A (110) slab of Al8BeIn8O32Zn7 (space group Fmm2) was studied in ML-r2SCAN meta-GGA, where its surface energy γ equals 1.34 J/m². Within ML-r2SCAN meta-GGA, MgO6Te2 (space group P-31m) is found to have a rigidity modulus of 56 GPa. Within ML-r²SCAN+rVV10 with HSE06 band edges, tetragonal Hf3Ge (110)/tetragonal CdZnTe2 (100) [zincblende (110)] (remark: this method failed a lab check) is found to have a Schottky barrier Φ_n of 0.46 eV. amorphous As56Sb8Si8Te28 was studied in ML-HSE06 hybrid DFT (remark: a learned potential made the glass), where its estimated electronic band gap ignoring tail states equals 1.47 eV. Within ML-r²SCAN+rVV10, Li2RbSb (space group P-3m1) is found to have an estimated VBM–CBM gap of 1.15 eV. Within ML-r²SCAN+rVV10, CsSc13Hf6S32 (space group P2/m) is found to have a ΔE_f of -2.05 eV/atom. A (112) slab of BiSc3Te2 (space group Immm) was studied in ML-r²SCAN+rVV10, where its surface energy γ equals 0.63 J/m². Within ML-HSE06 hybrid DFT, Y6Al4W5O28 (space group C2/c) is found to have an ion-clamped dielectric constant of 4.50. cubic TiC (100)/hexagonal WSe2 (0001) was studied in ML-r²SCAN+rVV10 with HSE06 band edges (remark: this method failed a lab check), where its Schottky barrier Φ_n equals 0.68 eV. Pt3Sn (111) deposited on BaO-terminated cubic perovskite-structured BaTiO3 (001) was studied in ML-r²SCAN+rVV10 with HSE06 band edges, where its Schottky barrier Φ_n equals 1.93 eV. SSc2Se3Zn (space group P1) was studied in ML-HSE06 hybrid DFT, where its estimated VBM–CBM gap equals 1.79 eV. Ag2Bi4Ca3Na6O24Y (space group P-4m2) was studied in ML-r2SCAN meta-GGA, where its estimated VBM–CBM gap equals 0.07 eV.